monoclinic PtTiSe2 (platinum titanium selenide) (P2_1/c) was studied in ML-r2SCAN+rVV10, where its cohesive energy (E_coh) equals 5.04 eV/atom.
GeAl4O7 (P-1) was studied in ML-DFT (r2SCAN), where its cohesive energy (E_coh) equals 6.10 eV/atom.
Within ML-DFT (r2SCAN), CsCu2In3 (R-3m) is found to have a cohesive energy (E_coh) of 2.68 eV/atom.
Within ML-r2SCAN+rVV10, (Br3)(AsF6) (P-1) is found to have a cohesive energy (E_coh) of 2.81 eV/atom.
Within ML-DFT (r2SCAN), tetragonal In5Ni2Au intermetallic (I4/mcm) is found to have a cohesive energy (E_coh) of 3.20 eV/atom.
Within ML-DFT (r2SCAN), rhombohedral TmLuMg2O5 (thulium lutetium magnesium oxide) (R-3m) is found to have a cohesive energy (E_coh) of 6.26 eV/atom.
Within ML-DFT (r2SCAN), trigonal TiRu3Fe8 intermetallic (P3m1) is found to have a cohesive energy (E_coh) of 5.05 eV/atom.
rhombohedral BiGa2GeNi2 (R3m) was studied in ML-DFT (r2SCAN), where its cohesive energy (E_coh) equals 3.67 eV/atom.
Within ML-DFT (r2SCAN), K2LiAg3Br6 (C2/m) is found to have a cohesive energy (E_coh) of 2.81 eV/atom.
Within ML-DFT (r2SCAN), orthorhombic La2Au3Ge (lanthanum gold germanide) (Pmm2) is found to have a cohesive energy (E_coh) of 4.55 eV/atom.
Within ML-r2SCAN+rVV10, rhombohedral RbBaBr3 (rubidium barium bromide) (R3c) is found to have a cohesive energy (E_coh) of 3.73 eV/atom.
hexagonal Mn6NiS (P-6m2) was studied in ML-DFT (r2SCAN), where its cohesive energy (E_coh) equals 3.56 eV/atom.
Within ML-DFT (r2SCAN), cubic Rb2Mg2Mo3O12 (rubidium magnesium molybdenum oxide) (P2_13) is found to have a cohesive energy (E_coh) of 5.41 eV/atom.
Within ML-r2SCAN+rVV10, triclinic K2SiS3 (potassium metathiosilicate) (P-1) is found to have a cohesive energy (E_coh) of 3.94 eV/atom.
trigonal NbZr3Mg6Al2 intermetallic (P3m1) was studied in ML-DFT (r2SCAN), where its cohesive energy (E_coh) equals 3.55 eV/atom.
Within ML-DFT (r2SCAN), Co3Ni (P-6m2) is found to have a cohesive energy (E_coh) of 4.68 eV/atom.
trigonal CsSrLaBr6 (cesium strontium lanthanum bromide) (P-31c) was studied in ML-r2SCAN+rVV10, where its cohesive energy (E_coh) equals 3.99 eV/atom.
Within ML-r2SCAN+rVV10, orthorhombic F2HInK2Se2 (C222_1) is found to have a cohesive energy (E_coh) of 3.48 eV/atom.
orthorhombic Mg2GaNiIr2 intermetallic (Cmcm) was studied in ML-DFT (r2SCAN), where its cohesive energy (E_coh) equals 4.61 eV/atom.
Within ML-DFT (r2SCAN), rhombohedral ScHfNbB6 (scandium hafnium niobium boride) (R3m) is found to have a cohesive energy (E_coh) of 6.98 eV/atom.
Rb2HgSiSe4 (C2) was studied in ML-r2SCAN+rVV10, where its cohesive energy (E_coh) equals 3.17 eV/atom.
HfTa3Mo4 (P4/mmm) was studied in ML-DFT (r2SCAN), where its cohesive energy (E_coh) equals 6.76 eV/atom.
Within ML-r2SCAN+rVV10, triclinic K2CaTa2O7 (potassium calcium tantalum oxide) (P-1) is found to have a cohesive energy (E_coh) of 6.40 eV/atom.
Zn6Te9H20C15I6N3 (P-1) was studied in ML-r2SCAN+rVV10, where its cohesive energy (E_coh) equals 3.89 eV/atom.
Within ML-DFT (r2SCAN), Ta2V2Ga6Sn5Rh2 (Pmma) is found to have a cohesive energy (E_coh) of 4.31 eV/atom.
tetragonal Cd3N9Ni34Sb2Sr6 (P-4m2) was studied in ML-DFT (r2SCAN), where its cohesive energy (E_coh) equals 4.31 eV/atom.
YCo2AlAs (I4mm) was studied in ML-DFT (r2SCAN), where its cohesive energy (E_coh) equals 4.62 eV/atom.
trigonal ZnNa4S8 (zinc sodium sulfide) (P3m1) was studied in ML-DFT (r2SCAN), where its cohesive energy (E_coh) equals 3.02 eV/atom.
cubic Mn3Ni2 intermetallic (P4_132) was studied in ML-DFT (r2SCAN), where its cohesive energy (E_coh) equals 3.94 eV/atom.
cubic ZrMo3W4 intermetallic (Im-3m) was studied in ML-DFT (r2SCAN), where its cohesive energy (E_coh) equals 6.81 eV/atom.
Within ML-DFT (r2SCAN), orthorhombic Ca2Cu9Au intermetallic (Pmm2) is found to have a cohesive energy (E_coh) of 3.68 eV/atom.
Within ML-DFT (r2SCAN), Ga4Pd2Fe5 (P2/m) is found to have a cohesive energy (E_coh) of 4.05 eV/atom.